At the ML-r2SCAN level, Tb2Cu(SeO4)2(OH)4 (space group P21/c) shows a zero-point vibrational energy (ZPVE) of 117 meV atom⁻¹.
According to ML-r2SCAN, tetragonal PtCs2O2 (space group No. 141) has a zero-point vibrational energy (ZPVE) of 36.1 meV atom⁻¹.